ML estimates for materials that may not exist.

ML-r²SCAN+U run on trigonal MgAs2O6 (space group P-31m, No. 162), at T = 300 K finished: specific-heat-weighted anharmonic phonon linewidth in percent of frequency = 0.84
ML-r2SCAN run on rhombohedral HRhO2 (space group R-3m, No. 166), at T = 300 K finished: specific-heat-weighted anharmonic phonon linewidth in percent of frequency = 0.71
ML-r²SCAN+rVV10 run on Tl3Ba2USe6 (space group C2/m), at 300 K finished: specific-heat-weighted anharmonic phonon linewidth in percent of frequency = 4.92
ML-r²SCAN+rVV10 run on AgGaSSe (space group I212121), at 300 K finished: specific-heat-weighted anharmonic phonon linewidth in percent of frequency = 5.43
ML-r²SCAN+rVV10 run on monoclinic K2B2C3S15 (space group P2_1, No. 4), at T = 300 K finished: specific-heat-weighted anharmonic phonon linewidth in percent of frequency = 3.79
ML-r²SCAN+rVV10 run on rhombohedral IrTe6I3 (space group R-3c, No. 167), at T = 300 K finished: specific-heat-weighted anharmonic phonon linewidth in percent of frequency = 1.78
ML-r2SCAN run on triclinic AgGe2BO6 (space group P1, No. 1), at T = 300 K finished: specific-heat-weighted anharmonic phonon linewidth in percent of frequency = 3.61
ML-r2SCAN run on orthorhombic CaLa2O4 (space group Imma, No. 74), at T = 300 K finished: specific-heat-weighted anharmonic phonon linewidth in percent of frequency = 3.52
ML-r2SCAN run on monoclinic KLaAl6Te12 (space group Cm, No. 8), at T = 300 K finished: specific-heat-weighted anharmonic phonon linewidth in percent of frequency = 3.80
ML-r2SCAN run on YCuSc4S8 (space group C2/m), at 300 K finished: specific-heat-weighted anharmonic phonon linewidth in percent of frequency = 2.98
ML-r²SCAN+rVV10 run on orthorhombic MgNb2S6 (space group Cmmm, No. 65), at T = 300 K finished: specific-heat-weighted anharmonic phonon linewidth in percent of frequency = 2.49
ML-r2SCAN run on Zr10Ga2Bi3Sb5Rh10 (space group P21/c), at 300 K finished: specific-heat-weighted anharmonic phonon linewidth in percent of frequency = 0.82